A fitted model's guesses for real and hypothetical materials (not first-principles results)

LaPdCu (P-62m)
functional: ML-r2SCAN
root mean square (RMS) electron velocity on the Fermi surface: 4.3 ×10⁵ m/s

Ga₃Zn₅Ca₅SiGe₃ (Cmce)
functional: ML-r2SCAN
interband part of Im ε(ω) at a photon energy of 3 eV: 17

B₉H₁₉AlN₂ (Pmmn)
functional: ML-r2SCAN+rVV10 shifted to the HSE06 gap
Abbe's number: 34

Zr₂Mg₂Na₃Rb₆As₇Se₂₄ (I4̄2m)
functional: ML-r2SCAN with spin–orbit coupling
valence-band spin-splitting energy: 0.4 meV

AlAuBa (P4/nmm)
functional: ML-r2SCAN
smallest eigenvalue of the unscreened plasma frequency tensor: 1.6 eV

In3Co13SbPt15 (R3m)
functional: ML-r2SCAN
net magnetization: 0.69 T

HfRbCsO₃ (C2/m)
functional: ML-r2SCAN shifted to the HSE06 gap
birefringence in the long-wavelength limit: 0.04

Rb2YbScAs2 (P-4m2)
functional: ML-HSE06
estimated minimum direct band gap with spin-orbit coupling: 1.0 eV

ZnLa₂Si (P2₁/m)
functional: ML-r2SCAN
B/G: 1.8

CsBi4P11Pb (P1), at 300 K
functional: ML-r2SCAN
Γ_4ph as a percentage of Γ_total for heat-carrying phonons: 12

Ga₂TiNd₂O₈ (Pmma)
functional: ML-r2SCAN
cohesive energy per atom: 6.2 eV atom⁻¹

ZrZn₂ in contact with 6H-SiC(0001)
functional: ML-r2SCAN with HSE06 band edges
remark: this method failed a lab check
p-type Schottky barrier height: 2.2 eV